Predictions of a model fitted to DFT for materials that may not exist (not calculations)

C3H9Br3GaOP in Cc was studied in ML-r2SCAN+rVV10, where its effective mass of electrons equals 1.02 m₀. SrCaNb2Cr2Cu4O14 in P-1 was studied in ML-r2SCAN+U, where its effective mass of electrons equals 3.1 m₀. CsNaLiAlO3 in Cc was studied in ML-r2SCAN, where its effective mass of electrons equals 0.44 m₀. Within ML-HSE06 + spin-orbit coupling, Si16TeS31 in C2 is found to have an effective mass of electrons of 1.34 m₀. Sr6Ni5O15 in R32 was studied in ML-r2SCAN+U, where its effective mass of electrons equals 7.4 m₀. Within ML-r2SCAN+rVV10, Y2GeBr2 in P-3m1 is found to have an effective mass of electrons of 0.34 m₀. Al2H3F3 in R32 was studied in ML-r2SCAN, where its effective mass of electrons equals 0.66 m₀. C3H19TbNa2O12P2 in P-1 was studied in ML-r2SCAN+rVV10, where its effective mass of electrons equals 0.67 m₀. Within ML-r2SCAN+rVV10, C15H14BrMnV2O3S in P-1 is found to have an effective mass of electrons of 19.8 m₀. Within ML-r2SCAN, C14H15ClN2O in P-1 is found to have an effective mass of electrons of 6.4 m₀. Within ML-r2SCAN+rVV10, C14H6CaCuN2O8 in P2_1/c is found to have an effective mass of electrons of 20.0 m₀. Hg2VO4 in Pna2_1 was studied in ML-r2SCAN+U, where its effective mass of electrons equals 1.58 m₀. Within ML-r2SCAN+rVV10, C5H9IO6P2S in P-1 is found to have an effective mass of electrons of 7.1 m₀. Within ML-r2SCAN, Sr2Sb2O5 in P2_1/c is found to have an effective mass of electrons of 0.73 m₀. CoSnHf2O6 in C2 was studied in ML-r2SCAN, where its effective mass of electrons equals 1.94 m₀. Na2Mn(SeO4)2·4H2O in P2_1/c was studied in ML-r2SCAN+U, where its effective mass of electrons equals 0.55 m₀. Within ML-r2SCAN+rVV10, CaBr2·10H2O in C2/m is found to have an effective mass of electrons of 0.46 m₀. Within ML-r2SCAN+U, NiTeO4 in Pmn2_1 is found to have an effective mass of electrons of 0.36 m₀. Within ML-r2SCAN+rVV10, lanthanum chloride (LaCl3) in P6_3/m is found to have an effective mass of electrons of 21.3 m₀. TlHgAsS3 in Cmce was studied in ML-r2SCAN+rVV10, where its effective mass of electrons equals 0.51 m₀. Within ML-r2SCAN, La7PmBi7IO32 in P2 is found to have an effective mass of electrons of 0.66 m₀. Within ML-r2SCAN, Al31NbO48 in R3 is found to have an effective mass of electrons of 11.6 m₀. Within ML-r2SCAN, Ga(BH4)3 in Fm-3c is found to have an effective mass of electrons of 0.72 m₀. Cs3Al2As3 in P2_1/m was studied in ML-r2SCAN+rVV10, where its effective mass of electrons equals 0.58 m₀. NaMg2InF8 in Cmmm was studied in ML-r2SCAN, where its effective mass of electrons equals 0.65 m₀. BaSrZr2O6 in I4mm was studied in ML-r2SCAN, where its effective mass of electrons equals 0.61 m₀. Li2HgSnO4 in I-42m was studied in ML-r2SCAN+rVV10, where its effective mass of electrons equals 0.28 m₀. Si13H20O2 in Cc was studied in ML-r2SCAN+rVV10, where its effective mass of electrons equals 2.8 m₀. Within ML-r2SCAN+rVV10, K2RuBr6 in C2/m is found to have an effective mass of electrons of 7.6 m₀. Zn5BeIn2Al10O24 in C2 (carriers: electrons) was studied in ML-HSE06 with spin-orbit coupling where it matters, over all directions, where its effective mass of electrons equals 0.39 m₀. CsRbNpBiS4 in P21212 was studied in ML-r2SCAN+rVV10, where its effective mass of electrons equals 0.56 m₀. K4BaU3O12 in Im-3m was studied in ML-r2SCAN, where its effective mass of electrons equals 21.1 m₀.